Machine-learning estimates for known or invented materials:

Crystal & Method & Minimum distance across the interface d$_{min}$ [Å] \\
\hline
film of V$_{2}$B$_{3}$ (010) (Cmcm) on KF (100) (Fm-3m) & ML-r²SCAN+rVV10 & 2.1 \\
film of Cs$_{2}$ZrCl$_{6}$ (111) (Fm-3m) on MoS$_{2}$ (0001) (P6$_{3}$/mmc) & ML-r²SCAN+rVV10 & 3.6 \\